Ta6Ni2Ge3PbC2 (Fd-3m); ML-r2SCAN; E_form: -0.40 eV per atom
In8TiN6 (Imm2); ML-r2SCAN; resistivity ρ at 300 K: 46.3 uOhm cm
rock-salt TbN(100)/tetragonal BaO2(001) heterostructure; ML-r²SCAN+rVV10 with HSE06 band edges (remark: 4f levels left out); valence band offset ΔE_v (positive if lower in BaO2): 2.07 eV
ZnK2Te2 (Ibam), tellurium vacancy migration, ion charge: -2, path: the easiest; ML-r²SCAN on a learned potential's paths; diffusion barrier: 0.77 eV
YMg3Ni4 (P4/mmm); ML-r2SCAN; predicted electronic band gap: 0.00 eV
Sc2(SO4)3 (scandium sulfate) (R-3); ML-r2SCAN; ε_∞: 2.65
ordered Sb2Te0.5S2.5 (Pmn2_1), (110) facet, from the bulk band edges; ML-HSE06; ionisation energy: 5.69 eV
amorphous In18Ge42Se40 (at.%); ML-r2SCAN (remark: a learned potential made the glass); zero-frequency dielectric constant: 25.7